a-SiO₂-MgO-Ta₂O₅ (molar ratio 50.8:41.1:8.1) was studied in an ML model of a learned potential, where its mass per unit volume equals 3.5 g cm⁻³.

Within ML-r²SCAN, an isolated Pd impurity in Au is found to have a ΔH_sol (elemental solute reference) of -0.3 eV.

Within ML-r²SCAN+rVV10, the Co(0001)/single-layer GeS contact is found to have an energy per unit area to separate the interface into unrelaxed slabs of 2.5 J m-2.

Within ML-r²SCAN, the lithium barium gallium telluride LiBa₂GaTe₄ [I-42m] is found to have a shear modulus G of 16 GPa.

Within ML-HSE, Y₂O₂(CrO₄) [P2₁/c] (remark: without LO-TO splitting) is found to have a highest-frequency Γ mode without LO–TO splitting of 997 cm-1.

the KBr(100) (Fm-3m)/Bi₂Te₂Se(0001) (R-3m) heterojunction was studied in ML-r²SCAN+rVV10 with HSE06 band edges, where its hole barrier from KBr into Bi₂Te₂Se equals -1.4 eV.

Ge2SnS4 [I-42m] (at 300 K) was studied in ML-r²SCAN+rVV10, where its κ_lat without phonon-isotope scattering equals 2.1 W m⁻¹ K⁻¹.

Lu₃O₄At [P4/mmm] was studied in ML-HSE, where its estimated band gap Eg equals 3.0 eV.

Within ML-r²SCAN, Ba6Zn3Ag3Mo2W6 [P21/m] is found to have a Drude plasma energy ħΩ_p of 2.1 eV.

the barium copper tin oxide BaCu₃Sn₄O₁₂ [Im-3] (at 300 K) was studied in ML-r²SCAN+U, where its κ_lat without phonon-isotope scattering equals 16 W m⁻¹ K⁻¹.

Within ML-r²SCANh, BGaO₃ [P6₃/mmc] (remark: without LO-TO splitting) is found to have a highest-frequency Γ mode without LO–TO splitting of 1348 cm-1.

HfSn [Cmcm] was studied in ML-r²SCAN, where its ρ(300 K) equals 44 uOhm cm.

Within an ML model of the study of a defect (r²SCAN+rVV10, against HSE06's band edges), interstitial Mn in ReTe2 [P-1] (remark: further charges may be stable) is found to have a ΔEf of the defect at midgap under optimal growth conditions for its formation of 2.2 eV.

Within ML-r²SCANh, the cadmium titanium oxide CdTi₆O₁₃ [P-1] is found to have a high-frequency relative permittivity of 5.5.

Hg0.25Mg0.75S/In0.4375Ga0.5625As on InP(001) was studied in ML-HSE06 with spin–orbit coupling (remark: this method failed a lab check), where its hole barrier from Hg₀.₂₅Mg₀.₇₅S into In₀.₄₃₇₅Ga₀.₅₆₂₅As equals -1.6 eV.

a-Hf₀.₇₅Nb₀.₂₅O₁.₇₄N₀.₂₆ was studied in ML-r²SCAN+rVV10 (remark: a learned potential made the glass), where its energy of formation equals -3.2 eV/atom.

Within ML-r²SCAN, the Y₂ThPo₂Ge₃S(110) surface [Imma] is found to have a surface formation energy of 0.5 J m-2.

Within ML-r²SCAN+rVV10, a-N₅Si₉₅ (1.817 g/cc) (remark: a learned potential made the glass) is found to have an energy of formation of 0.3 eV/atom.

Within ML-r²SCAN, intermetallic Rh₂VPt [P4/mmm] is found to have a bulk modulus K of 273 GPa.

Within ML-HSE06 with spin–orbit coupling, Al₀.₈₇₅Ga₀.₁₂₅As₀.₃₁₂₅P₀.₆₈₇₅/Al₀.₆₈₇₅Ga₀.₃₁₂₅As₀.₀₆₂₅P₀.₉₃₇₅, (001) orientation, at the in-plane lattice constant of In₀.₀₆₂₅Ga₀.₉₃₇₅P (remark: this method failed a lab check) is found to have an electron barrier from Al₀.₈₇₅Ga₀.₁₂₅As₀.₃₁₂₅P₀.₆₈₇₅ into Al₀.₆₈₇₅Ga₀.₃₁₂₅As₀.₀₆₂₅P₀.₉₃₇₅ of 0.1 eV.

ZnAlSbO [Pmn2₁] (temperature: 300) was studied in ML-r²SCAN+rVV10, where its Tr(κL)/3 of the isotopically pure material at 300 K (BTE, r2SCAN functional) equals 5 W m⁻¹ K⁻¹.

the BeGeN₂(110) surface [P-42c] was studied in ML-r²SCAN, where its ionization potential equals 6.1 eV.

A (221)-oriented surface of barium gallium oxide Ba₃GaO [Pm-3m] was studied in ML-r²SCAN, where its surface formation energy equals 0.5 J m-2.

Within ML-r²SCAN, the calcium beryllium selenide Ca₃BeSe₄ [P-43m] (remark: without LO-TO splitting) is found to have a highest-frequency Γ mode without LO–TO splitting of 364 cm-1.